ML estimates (not simulated directly):

When Pd4Cu3 (I4/mmm) is calculated with ML-r2SCAN meta-GGA, the stiffness coefficient c$_{44}$ is 93.9 GPa.